Machine-learning estimates, not calculations

GaAs, +1 state of F on interstitial sites, zinc-blende by ML-estimated r2SCAN => migration energy 1.24 eV
ZnTe, Hf_Zn + V_Zn complex in the 0 charge state, zinc-blende by ML-estimated r2SCAN => rate-limiting migration barrier 1.5 eV
TaN (P-6m2), Mn migration by the vacancy mechanism, WC-type, on N's site, paired with a vacancy of N by estimated r2SCAN => rate-limiting migration barrier 4.74 eV
BAs (F-43m), migration of interstitial palladium, zinc-blende, charge +2 by ML-predicted r2SCAN => migration enthalpy 1.79 eV